# ML estimates for real and hypothetical materials (not first-principles results)

At the ML-DD-RSH-CAM with spin-orbit coupling level, KIn(SeO3)2 (space group Pnma) shows an estimated band gap of 6.9 eV.
According to ML-HSE06 hybrid DFT, Pd2In2Si2O9 (space group P3) has an estimated band gap of 2.7 eV.